Surrogate-model predictions

ML-predicted HSE06 run on monoclinic HfO2, K on the Hf sublattice and the V_O defect side by side finished: energy released by the reaction K_Hf(0) + v_O(+2) → K_Hf–v_O(+2) = 1.57 eV
ML-predicted HSE06 run on monoclinic ZrO2 (P21/c), nearest-neighbour pair of the P_Zr substitutional defect and one Ag atom in place of a host Zr atom finished: binding energy with the Fermi level at the conduction band's bottom = -0.41 eV